Estimated by a model fitted to DFT

film of TaP(103) on CuS(0001)
functional: ML-r2SCAN+rVV10
work of separation per unit area: 1.46 J m-2

film of NaYS<sub>2</sub>(0001) on MgAl<sub>2</sub>C<sub>2</sub>(0001)
functional: ML-r2SCAN+rVV10
work of separation per unit area: 0.3 J m-2

Cmcm LaRh(001) on P6/mmm VB2(10-12)
functional: ML-r2SCAN+rVV10
work of separation per unit area: 2.97 J m-2

film of FeSn(20-21) on BaMg<sub>2</sub>P<sub>2</sub>(10-11)
functional: ML-r2SCAN+rVV10
remark: this method failed a lab check: work of separation
work of separation per unit area: 0.83 J m-2

film of Zr<sub>3</sub>AlN(001) on InGaAs<sub>2</sub>(112) [zincblende (110)]
functional: ML-r2SCAN+rVV10
remark: this method failed a lab check: work of separation
work of separation per unit area: 2.03 J m-2

film of YbPd(110) on Zr<sub>9</sub>S<sub>2</sub>(001)
functional: ML-r2SCAN+rVV10
work of separation per unit area: 2.75 J m-2

Pd(001) in contact with MoSi-terminated Mo<sub>3</sub>Si(001)
functional: ML-r2SCAN+rVV10
remark: this method has passed no lab check, and failed one on pairs that react
interface separation energy: 4.39 J m-2

Be(0001) in contact with Mo-terminated Mo<sub>3</sub>Si(110)
functional: ML-r2SCAN+rVV10
remark: this method has passed no lab check, and failed one on pairs that react
interface separation energy: 4.26 J m-2

R-3m SrSn2As2(0001) on C2/c BiVO4(010)
functional: ML-r2SCAN+rVV10
remark: this method failed a lab check: work of separation
work of separation per unit area: 0.44 J m-2

P-62m Pd2Ge(10-10) on Fm-3m TiN(100)
functional: ML-r2SCAN+rVV10
work of separation per unit area: 1.92 J m-2

film of trigonal La<sub>2</sub>O<sub>3</sub>(0001) on Mg<sub>3</sub>Sb<sub>2</sub>(10-11)
functional: ML-r2SCAN+rVV10
work of separation per unit area: 0.87 J m-2

Ga(010) in contact with CaO(001)
functional: ML-r2SCAN+rVV10
remark: this method failed a lab check: a work of adhesion's change between two substrates
interface separation energy: 0.68 J m-2

film of Sc<sub>3</sub>InN(110) on LaSe(100)
functional: ML-r2SCAN+rVV10
work of separation per unit area: 1.31 J m-2

Im-3m Nb(111) on P63/mmc Pt2Si3(10-10)
functional: ML-r2SCAN+rVV10
work of separation per unit area: 4.41 J m-2

film of TiAl<sub>3</sub>(001) on PtIn<sub>2</sub>(111)
functional: ML-r2SCAN+rVV10
work of separation per unit area: 2.23 J m-2

film of TaGe<sub>2</sub>(10-11) on AlGaN<sub>2</sub>(100) [wurtzite (11-20)]
functional: ML-r2SCAN+rVV10
remark: this method failed a lab check: work of separation
work of separation per unit area: 2.22 J m-2

Pb(111) in contact with Zr-terminated ZrB<sub>2</sub>(0001)
functional: ML-r2SCAN+rVV10
remark: this method has passed no lab check, and failed one on pairs that react
interface separation energy: 2.59 J m-2

Pd(001) in contact with Ca-terminated CaZrO<sub>3</sub>(010)
functional: ML-r2SCAN+rVV10
remark: this method failed a lab check: a work of adhesion's change between two substrates
interface separation energy: 1.34 J m-2

P-3m1 HfS2(0001) on P63/mmc K3Bi(0001)
functional: ML-r2SCAN+rVV10
work of separation per unit area: 0.64 J m-2

film of SmSI(0001) on GaP(100)
functional: ML-r2SCAN+rVV10
work of separation per unit area: 0.23 J m-2

film of ZrN(100) on cubic SrZrO<sub>3</sub>(110)
functional: ML-r2SCAN+rVV10
remark: this method failed a lab check: work of separation
work of separation per unit area: 1.46 J m-2

P6/mmm YCu5(10-10) on Fm-3m RbBr(110)
functional: ML-r2SCAN+rVV10
remark: this method failed a lab check: work of separation
work of separation per unit area: 0.44 J m-2

film of TiSi<sub>2</sub>(021) [Cmcm] on hexagonal Si<sub>3</sub>N<sub>4</sub>(10-10)
functional: ML-r2SCAN+rVV10
remark: this method failed a lab check: work of separation
work of separation per unit area: 1.96 J m-2

film of WC(11-20) on RbTbS<sub>2</sub>(10-14)
functional: ML-r2SCAN+rVV10
remark: this method failed a lab check: work of separation
work of separation per unit area: 1.48 J m-2